Neural-network predictions for materials that may not exist (not first-principles results)

InP/Al0.125Ga0.875As0.6875Sb0.3125 heterojunction grown on InP(001) by ML-HSE06 + spin-orbit coupling (remark: this method failed a lab check) -> electron barrier from the first layer into the second 0.12 eV